| Compound | Space group | Method | Remark | Estimated minimum direct energy gap [eV] |
|---|---|---|---|---|
| SrReH₉ | P6₃/mmc | ML-DFT-HSE06 | - | 5.13 |
| K₂Pd(SO₄)₂ | P1̄ | ML-DFT-r2SCAN | - | 2.13 |
| Ac4Lu8Se9O6F6 | P-3m1 | ML-DFT-HSE06 | - | 2.71 |
| Li₇Cd₅GaGe₃O₁₆ | P1 | ML-DFT-HSE06 | - | 3.61 |
| Tb₂InBiBr₁₂ | P2₁/c | ML-DFT-HSE06 | 4f levels left out | 3.64 |
| RbNa₃Mg₂Si₂S₈ | C2/c | ML-r²SCAN+rVV10 | - | 3.77 |
| AsH₇C₈ClO₄ | Cm | ML-r²SCAN+rVV10 | - | 3.08 |
| Ta₂V₆CoO₂₂ | P2₁ | ML-r²SCAN+U | - | 1.43 |
| ordered Al₂Te₀.₅Se₂.₅ | P1̄ | ML-DFT-r2SCAN | - | 2.31 |
| FrCuTeN₃ | C2/m | ML-r²SCAN+rVV10 | - | 0.83 |
| BaCu2SnS4 | P3121 | ML-DFT-r2SCAN | - | 0.80 |
| Na₂YPuS₄ | P2/m | ML-DFT-r2SCAN | - | 0.78 |